compound & method & remark & material density [g/cc] \\
\hline
amorphous SiS$_9$ & ML-r2SCAN+rVV10 & a learned potential made the glass & 2.0 \\
amorphous Zr$_{42.3}$O$_4$N$_{53.7}$ & ML-r2SCAN+rVV10 & a learned potential made the glass & 5.6 \\